- CaCu7W2O14 in P-1, triclinic: ML-r²SCAN+U tensile modulus 121 GPa
- Ra4Pb3Ga in Pmm2: ML-DFT (r2SCAN) tensile modulus 32 GPa
- LaGd5Ta2N8 in I4/mmm: ML-DFT (r2SCAN) tensile modulus 271 GPa
- NaPO3 in Cc: ML-r²SCAN+rVV10 tensile modulus 62 GPa